Surrogate-model predictions

Within ML-r2SCAN+rVV10, Mo$_{3}$Si (100)/Ca$_{2}$SiO$_{4}$ (100) (remark: this method failed a lab check: work of separation) is found to have a work of separation per unit area of 1.47 J/m².

Within ML-r2SCAN+rVV10, Pb(001) on GaN(11−20) (wurtzite structure) (remark: this method failed its lab check) is found to have an interface separation energy of 0.78 J/m².